Estimated by a model fitted to DFT

According to estimated hybrid DFT (HSE06), the C_i-Hf_Al associate in corundum (alumina) has an association energy ((Hf_Al–C_i)[3−] from Hf_Al[−] + C_i[2−], > 0 is attractive) of 1.63 eV.

At the estimated hybrid DFT (HSE06) level, the V_Hf-I_O associate in ferroelectric orthorhombic hafnium oxide shows an association energy (neutral defects, > 0 is attractive) of 7.83 eV.

At the ML-estimated hybrid DFT (HSE06) level, O on N's site next to interstitial Ga in wurtzite GaN in P63mc (remark: shallow levels aren't counted) shows a transition level (4+/2+) above E_v of 1.2 eV.